Estimates from a network trained on simulations for possibly hypothetical materials (not simulated directly):

We ran ML-r²SCAN on intermetallic PtAgMg (P4/nmm, tetragonal) and found that its reflectance (650 nm) is 72.0 %.

When MgNiZn3 (P21/m) is calculated with ML-r²SCAN, the reflectance (650 nm) is 64.2 %.

We ran ML-r²SCAN on intermetallic Ba2SrCa3 (Fmmm, orthorhombic) and found that its reflectance (650 nm) is 70.3 %.

When Y6C2NSe3 (C2/m, monoclinic) is calculated with ML-r²SCAN, the reflectance (650 nm) is 29.7 %.

When Pt18Pd16Cu4Ga5Sc3 (P4/mmm, tetragonal) is calculated with ML-r²SCAN, the reflectance (650 nm) is 62.6 %.

We ran ML-r²SCAN on intermetallic SrSn3In2 (P6/mmm, hexagonal) and found that its reflectance (650 nm) is 78.7 %.

We ran ML-r2SCAN+rVV10 on Sn2UGdTeS (I4/mmm, tetragonal) and found that its reflectance (650 nm) is 44.5 %.

We ran ML-r²SCAN on ordered Y2ScSb0.5As3.5Pt3 (Pmm2, orthorhombic) and found that its reflectance (650 nm) is 47.0 %.

When intermetallic Zn2PtCu (I4/mmm, tetragonal) is calculated with ML-r²SCAN, the reflectance (650 nm) is 76.5 %.

When intermetallic Ca2Ir3In (R-3m, rhombohedral) is calculated with ML-r²SCAN, the reflectance (650 nm) is 66.7 %.

We ran ML-r²SCAN on magnesium iridium germanide (Mg4Ir7Ge6) (Im-3m, cubic) and found that its reflectance (650 nm) is 44.7 %.

We ran ML-r²SCAN on intermetallic TaZnIn (Amm2, orthorhombic) and found that its reflectance (650 nm) is 52.9 %.